All values below are estimates from a machine-learned model of what the named method would give, not calculations or measurements. Some random noise has been added.

This section concerns H on Ge's site next to interstitial Zn in diamond-cubic Ge (Fd-3m), whose binding energy (positive if they attract) (between neutral defects) in surrogate HSE06 is 3.42 eV.
Checked the surrogate r2SCAN+rVV10 relaxed separation energy per unit area for NaCl(110) (rock salt type) coated with Pb(111), with carbon at 2/3 monolayer coverage at the boundary (remark: this method failed a lab check: a work of adhesion's change between two substrates) and got 0.17 J/m2.
For the impurity-modified work of separation for the Ir(111)/Pd2Si(0001) (Fe2P type) boundary decorated with carbon impurities at 6.5e14 cm⁻² (remark: this method has passed no lab check, and failed one on pairs that react), the surrogate r2SCAN+rVV10 value is 2.68 J/m2.
The value we adopt for the surrogate r2SCAN+rVV10 relaxed interfacial work of separation of IrO2(101) (rutile type) covered first with nitrogen at a coverage of 0.20 ML and then with Pd(111) (remark: this method has passed no lab check, and failed one on pairs that react) is 1.80 J/m2.
Note that the surrogate r2SCAN relaxed interfacial work of separation for the Be(0001)/Nb-terminated NbB2(0001) (aluminium diboride type) interface with 13.7 atoms/nm² of boron (remark: not checked against measurements) is about 3.71 J/m2.
Density functional theory with surrogate HSE06 puts the binding energy (positive if they attract) (between neutral defects) for Re on Ge's site next to Zr on Si's site in zinc-blende SiGe (F-43m, an ordered alloy) at 1.6 eV.
The table lists the surrogate r2SCAN interfacial dopant segregation energy for an extra titanium atom between lattice sites at the junction of Hf and Si(100) (remark: an idealized interface) as about -1.4 eV.
Checked the surrogate HSE06 binding energy E<sub>b</sub> (isolated defects minus complex) for neutral pair from neutral constituents for a complex of Ge-site B and Si-site Bi in zinc blende SiGe (alloy with ordered site occupancy) and got 1.37 eV.
For the relaxed separation energy per unit area of Pt(111) on LiCl(110) (rock salt type) with boron at 0.36 monolayer coverage where the two meet (remark: not checked against measurements), surrogate r2SCAN yields 0.4 J/m2.
The surrogate r2SCAN data give the relaxed work of separation (impurity left on the energetically preferred surface) for an overlayer of In(101) on TaN-terminated Ta2N(-12-11) (ε-Fe2N type) with boron at 3/4 monolayer coverage at the buried interface (remark: not checked against measurements) as 1.56 J/m2.
Note on the Hf_i defect attached to a vacancy whose nearest neighbours include one Se in diamond cubic Si (Fd-3m) (remark: all defects neutral): interstitial-to-cluster binding energy with surrogate HSE06 is 3.8 eV.
Applied to the complex formed by a Fe atom occupying a Si lattice site and a vanadium atom occupying a Ge lattice site in zinc-blende SiGe (F-43m, cubic, ordered mixed crystal), surrogate HSE06 gives the E_bind (neutral pair from neutral constituents, energy released on pairing) as 2.4 eV.
With the surrogate HSE06 functional, the complex binding energy (neutral defects, > 0 is attractive) for a nitrogen interstitial paired with a substitutional sulfur dopant (N$_{\mathrm{i}}$–S$_{\mathrm{Si}}$) in silicon (Si) works out to about 1.55 eV.
